# A fitted model's guesses for materials that may not exist (not simulated directly)

We ran ML-r²SCAN on La₂MgPd₃Sb₄ (P-4m2) and found that its imaginary part of the dielectric constant due to interband transitions at 0.75 eV is 24.4.
We ran ML-DD-r²SCANH with spin-orbit coupling on Al₂GeSiP₂O₁₂ (Cmm2) and found that its minimum direct energy gap less the fundamental gap with the dielectric-dependent hybrid DD-r²SCANH is 0.002 eV.
When La₂In₄Te₉ (P2₁/m) is calculated with ML-HSE06+D3, the estimated lowest direct bandgap is 1.02 eV.
When CaBaO2 (P3121) (at 300 K) is calculated with ML-r²SCAN, the lattice thermal diffusivity is 1.53 mm²/s.
When BaC₁₈H (P-6) is calculated with ML-r²SCAN, the imaginary part of the dielectric constant due to interband transitions at 1.25 eV is 1.89.
We ran ML-r²SCAN on SrPt4In6 (I-42m) and found that its real part of the dielectric function at 633 nm is 15.2.
When Sr₄InTaO₈ (Cmmm) is calculated with ML-r²SCAN+U, the effective electron mass in the c direction is 0.48 mₑ.
We ran ML-r²SCAN on MnPdGe (P-62m) and found that its d ln μ/d ln V of the magnetic moment μ is 0.50.
We ran ML-r²SCAN+rVV10 on Y6Ge2Te3Se (C2/m) and found that its unscreened Drude plasma frequency ħω_p is 3.50 eV.
We ran ML-r²SCAN on Sc₅PO₅ (C2/m) and found that its R at λ = 633 nm is 11.9 %.
When CsSr₂Zn₂As₃ (P-1) is calculated with ML-r²SCAN, the polaron mass for holes is 0.64 mₑ.
We ran ML-r²SCAN on Ca₂V₂Zn₃Sn (P-62m) and found that its density is 5.01 g/cm3.